Surrogate-model predictions for possibly hypothetical materials

Within ML-r²SCAN, Y2Ni3AuGa4 (P-4m2) is found to have an electrical resistivity times electron mean free path (ρ·λ) for transport along the best axis of 8.9 ×10⁻¹⁶ Ω m².
Within ML-r²SCAN, monoclinic La-Nd-Ta-Co compound La2NdTa2Co (C2/m, monoclinic) is found to have an electrical resistivity times electron mean free path (ρ·λ) for transport along the best axis of 15.0 ×10⁻¹⁶ Ω m².
Within ML-r²SCAN, tetragonal ordered NdSi0.25Ge1.75Ni2 (P-42_1c, tetragonal) is found to have an electrical resistivity times electron mean free path (ρ·λ) for transport along the best axis of 10.3 ×10⁻¹⁶ Ω m².
tetragonal tin telluride (SnTe2) (I4/mcm, tetragonal) was studied in ML-r²SCAN+rVV10, where its electrical resistivity times electron mean free path (ρ·λ) for transport along the best axis equals 88 ×10⁻¹⁶ Ω m².
Within ML-r²SCAN, ScPt3 (P63/mmc) is found to have an electrical resistivity times electron mean free path (ρ·λ) for transport along the best axis of 11.3 ×10⁻¹⁶ Ω m².
Within ML-r²SCAN, trigonal Mg-Mn-Cr-Ag compound Mg4MnCrAg12 (P-3m1, trigonal) is found to have an electrical resistivity times electron mean free path (ρ·λ) for transport along the best axis of 13.3 ×10⁻¹⁶ Ω m².
Within ML-r²SCAN, hexagonal La-Pd-Zn compound LaPd4Zn (P-6m2, hexagonal) is found to have an electrical resistivity times electron mean free path (ρ·λ) for transport along the best axis of 13.8 ×10⁻¹⁶ Ω m².
rhombohedral Y-Cd-Pt-Cu compound Y3Cd3PtCu2 (R-3m, rhombohedral) was studied in ML-r²SCAN, where its electrical resistivity times electron mean free path (ρ·λ) for transport along the best axis equals 12.4 ×10⁻¹⁶ Ω m².